A fitted model's guesses for known or invented materials

We ran ML-r2SCAN+D4 on triclinic Br1 F3 Nb4 S22 Ta6 (P1, #1) and found that its heat of formation is -1.33 eV per atom.
We ran ML-r2SCAN+rVV10 on AgYOTe (P4/nmm) and found that its heat of formation is -2.07 eV per atom.